Estimated by a model fitted to DFT

P-421c Pd4Se(100) on Fdd2 Ag2O3(010) was studied in surrogate r2SCAN+rVV10 (remark: this method failed a lab check: work of separation), where its work per unit area to separate the interface into two free surfaces equals 3.22 J m⁻².
Fm-3m PbF2(110) on I-42d AgGaS2(101) was studied in surrogate r2SCAN+rVV10, where its work per unit area to separate the interface into two free surfaces equals 0.67 J m⁻².
Within surrogate r2SCAN+rVV10, R-3m LiPb(10-11) on Fm-3m VN(100) is found to have a work per unit area to separate the interface into two free surfaces of 1.18 J m⁻².
P63/mmc PtSb(10-11) on Immm Nb3B4(001) was studied in surrogate r2SCAN+rVV10, where its work per unit area to separate the interface into two free surfaces equals 3.75 J m⁻².